Predictions of a model fitted to DFT for real and hypothetical materials:

At the ML-r2SCAN+U+rVV10 level, CsRb$_{4}$Mn$_{2}$InBr$_{12}$ (P312) shows a VB1–VB2 splitting in the spin channel of the VBM of 0.017 eV.
According to ML-r2SCAN+U, SrSmCo$_{4}$O$_{7}$ (Cmc2$_{1}$) has a VB1–VB2 splitting in the spin channel of the VBM of 0.003 eV.
According to ML-r2SCAN+U, La2CrF8 (C2/m) has a VB1–VB2 splitting in the spin channel of the VBM of 1.090 eV.
At the ML-r2SCAN level, Ir$_{2}$KO$_{3}$ (C2/m) shows a VB1–VB2 splitting in the spin channel of the VBM of 0.099 eV.
According to ML-r2SCAN+U, SrCrP2O7 (P-1) has a VB1–VB2 splitting in the spin channel of the VBM of 0.019 eV.
At the ML-r2SCAN+U level, InSn$_{2}$V$_{3}$(PO$_{4}$)$_{6}$ (P1) shows a VB1–VB2 splitting in the spin channel of the VBM of 0.035 eV.
At the ML-r2SCAN+U level, TiMo(PO$_{4}$)$_{3}$ (R3c) shows a VB1–VB2 splitting in the spin channel of the VBM of 0.002 eV.
At the ML-r2SCAN+rVV10 level, K2LaUS4 (P2/m) shows a VB1–VB2 splitting in the spin channel of the VBM of 0.041 eV.
At the ML-r2SCAN+U level, TlCoF5 (C2/c) shows a VB1–VB2 splitting in the spin channel of the VBM of 0.055 eV.
At the ML-r2SCAN+U level, K$_{2}$Co(SeO$_{3}$)$_{2}$ (C2/m) shows a VB1–VB2 splitting in the spin channel of the VBM of 0.052 eV.
At the ML-r2SCAN+U level, NaMo6Cl13 (P-1) shows a VB1–VB2 splitting in the spin channel of the VBM of 0.005 eV.
According to ML-r2SCAN+rVV10, K$_{3}$CeY$_{2}$Se$_{6}$ (C2/m) has a VB1–VB2 splitting in the spin channel of the VBM of 1.778 eV.